- ZrCr2 on InAs(110): ML-r²SCAN with HSE06 band edges (remark: this method failed a lab check) electron barrier -0.45 eV
- chalcopyrite-type CuPN2 (110) covered by cubic TiN (100): ML-r²SCAN+rVV10 (remark: this method failed a lab check) work of separation 1.75 J/m²